Estimates, from a fitted model

Each compound, then its ML-estimated formation energy [eV atom⁻¹]
Eu2Zn13As10, -0.48
Sr2AlH7, -0.45
Bi0.87Sb0.13, -0.01
Ti0.98Al0.02, -0.04
RbLaScBrO3, -3.24
GeOS, -1.16
FeH8O8, -0.85
Cu3AuSe2, -0.16
La0.9Pr0.1H1.9, -0.71
SrH2Cl2O7, -0.87
AsSCl, -0.46
K4Cl2O3, -1.43
NaTe5Ag9, -0.20
Ho2ZnH4Se2O12, -1.82
Nd2S4O11, -2.21
rhombohedral Co2S3 (dicobalt trisulfide) (R-3c), -0.52